# Approximate values from a learned model for real and hypothetical materials

We ran ML-DFT (r2SCAN) on InPt₃ in No. 221 and found that its mean linear thermal expansion at 300 K is 10.9 ppm/K.
We ran ML-DFT (r2SCAN) on Nb₂Au in No. 69 and found that its plasma frequency is 5.77 eV.